compound, symmetry, method, predicted least direct gap [eV]
Be20PoS19, I-4, ML-HSE06, 3.34
ordered Ba0.5Sr0.5H2, P4/nmm, ML-r2SCAN, 2.38
ordered Sn0.8Ge0.2S, I4, ML-r2SCAN, 0.55
Ba18H18OSi, P21, ML-r2SCAN+rVV10, 0.44
NaPbZrVO6, R3, ML-HSE06, 2.96
SnH17C16NO, P-1, ML-HSE06, 3.94
ReMoCsO7, Cc, ML-r2SCAN+U+rVV10, 3.25
TaCO4, Cmmm, ML-r2SCAN+rVV10, 2.30
NbOI3, Cm, ML-r2SCAN+rVV10, 1.18
K3La3Zr4V3O20, C2/m, ML-r2SCAN, 0.54
YSiF6, P-1, ML-HSE06, 5.04
ordered TiI0.5Cl1.5, Pmn21, ML-HSE06, 2.75
RhFeZn10Y2O16, Pm, ML-HSE06, 2.35
K2AgAlSb2, Ibam, ML-HSE06, 0.90
CoMn2TiLi2O8, P4122, ML-r2SCAN+U, 1.51
InPbTlCl6, P312, ML-r2SCAN+rVV10, 3.64
VNbSrO6, P4/mmm, ML-r2SCAN, 1.83
GeBrCl, P3m1, ML-HSE06, 3.48
Na3CaNi2F9, P-3m1, ML-r2SCAN+U, 5.31
OsNaF6, Fm-3m, ML-r2SCAN, 2.10
C14H15BrN2O, P21, ML-HSE06, 4.47
C7H5BrClIO2, P1, ML-HSE06, 4.20
GdAgRb2F6, Fm-3m, ML-r2SCAN, 3.53
Mg2Cd2O5H2, P-3m1, ML-HSE06, 2.85